RuCoP (P4/nmm) by ML-r²SCAN → electrical resistivity at 300 K 39.0 μΩ cm
Co7Cu3Pd12 (Cmmm) by ML-PBEsol → electrical resistivity at 300 K 4.8 μΩ cm
Ga₁₁NiTi (C2/m) by ML-r²SCAN → electrical resistivity at 300 K 33.5 μΩ cm
Y3MgTiInN2 (Amm2) by ML-PBEsol → electrical resistivity at 300 K 48 μΩ cm
Zn₃Pd₄Ti (P2₁) by ML-r²SCAN → electrical resistivity at 300 K 33.2 μΩ cm
Ir₃Y₄Ge (Amm2) by ML-r²SCAN → electrical resistivity at 300 K 74 μΩ cm
ScTa6Ge (P4/nmm) by ML-r²SCAN → electrical resistivity at 300 K 66 μΩ cm
NiGa₃Zn₂Gd₃ (R-3m) by ML-r²SCAN → electrical resistivity at 300 K 56 μΩ cm
Ta4Ti15Ga5Ru16 (P-3) by ML-r²SCAN → electrical resistivity at 300 K 37.4 μΩ cm
Ga₂Gd₅As₆ (Pmmm) by ML-PBEsol → electrical resistivity at 300 K 42.7 μΩ cm
Pd₂Sr (Fd-3m) by ML-r²SCAN → electrical resistivity at 300 K 21.4 μΩ cm
Cd₃Ba₄Bi (P4/mmm) by ML-r²SCAN → electrical resistivity at 300 K 70 μΩ cm